Learned estimates of DFT results for known or invented materials (not calculations).

- ZnCdSe (Zn fraction 0.1875)/Hg0.6875Zn0.3125S0.375Te0.625, strained to CdTe (001): ML-HSE06 with spin–orbit coupling predicted band gap of the first layer 0.85 eV
- Cmmm BiTi8O7(010) on R3m InSe(0001): ML-r2SCAN+rVV10 with HSE06 band edges (remark: this method failed a lab check) E_F − E_v at the interface 1.19 eV
- NbRbOI4 (P-42_1m, tetragonal): ML-r2SCAN+rVV10 shifted to the HSE06 gap Abbe number V_d 5.21
- PdNiRe2 (Pm, monoclinic): ML-r²SCAN product of bulk resistivity and mean free path (ρ_0λ) along the optimal axis 6.75 ×10⁻¹⁶ Ω m²
- Cu8Y (I4/mmm, tetragonal): ML-r²SCAN daylight transmission at 10 nm thickness 37.1 %
- lanthanum orthoarsenate (P2/c, monoclinic): ML-GGA-PBEsol elastic modulus (E) 130 GPa
- TiN(100) on GaAs(110), fit 2: ML-r2SCAN+rVV10 with HSE06 band edges (remark: this method failed a lab check) E_F − E_v at the interface 0.56 eV
- SrAg2Sb3Os3Au (I-4m2, tetragonal): ML-r²SCAN density ρ 11.4 g cm⁻³